Surrogate-model predictions

Calculations on B2 NdHg(100) on a hexagonal TaB₂(101̄1) substrate with ML-estimated r2SCAN+rVV10 yield a work of separation W_sep of 2.7 J m-2. Calculations on cubic CdF₂(111) on a cubic ThO₂(111) substrate with ML-estimated r2SCAN+rVV10 yield a work of separation W_sep of 1.94 J m-2. With ML-estimated r2SCAN+rVV10, we obtain for the Tl(0001)–Sr-ended cubic perovskite-type SrVO₃(001) interface (remark: this method has passed no lab check, and failed one on pairs that react) a work of separation W_sep of 0.62 J m-2. Calculations on tetragonal Ta₂Ni(110) on a cubic LuPd(111) substrate with ML-estimated r2SCAN+rVV10 yield a work of separation W_sep of 4.24 J m-2. With ML-estimated r2SCAN+rVV10, we obtain for Fdd2 Y3Ge5(011) on Fm-3m CeO2(110) (remark: this method failed a lab check: work of separation) a work of separation W_sep of 1.9 J m-2. Calculations on cubic La(100) on a CrSi2-type TaGe₂(101̄1) substrate with ML-estimated r2SCAN+rVV10 yield a work of separation W_sep of 3.11 J m-2. Calculations on orthorhombic Ti₆Ge₅(010) on a tetragonal Ba₄As₂O(001) substrate with ML-estimated r2SCAN+rVV10 (remark: this method failed a lab check: work of separation) yield a work of separation W_sep of 1.05 J m-2. Calculations on cubic BaO(100) on a cubic ZnSe(100) substrate with ML-estimated r2SCAN+rVV10 yield a work of separation W_sep of 1.14 J m-2. Calculations on tetragonal SnF₄(001) on a tetragonal LaOBr(001) substrate with ML-estimated r2SCAN+rVV10 yield a work of separation W_sep of 0.46 J m-2. With ML-estimated r2SCAN+rVV10, we obtain for cubic SrHg(110) on a cubic PtAl(110) substrate a work of separation W_sep of 2.26 J m-2. Calculations on monoclinic Ni₃Sn₄(100) on an antifluorite Ir₂P(100) substrate with ML-estimated r2SCAN+rVV10 yield a work of separation W_sep of 3.91 J m-2. With ML-estimated r2SCAN+rVV10, we obtain for I4/mmm MoSi2(101) on Pmn21 WTe2(001) a work of separation W_sep of 0.61 J m-2. Calculations on Cmcm Pd3Te2(010) on F-43m TiNiSn(110) with ML-estimated r2SCAN+rVV10 (remark: this method failed a lab check: work of separation) yield a work of separation W_sep of 2.46 J m-2. With ML-estimated r2SCAN+rVV10, we obtain for orthorhombic Ag₃Sn(100) on a trigonal MgCl₂(0001) substrate (remark: this method failed a lab check: work of separation) a work of separation W_sep of 0.24 J m-2. Calculations on tetragonal MoSi₂(001) on a cubic ScAl₃(100) substrate with ML-estimated r2SCAN+rVV10 yield a work of separation W_sep of 2.69 J m-2. With ML-estimated r2SCAN+rVV10, we obtain for Fm-3m Rh(111) on Ibam Ba2ZnSb2(010) (remark: this method failed a lab check: work of separation) a work of separation W_sep of 1.89 J m-2.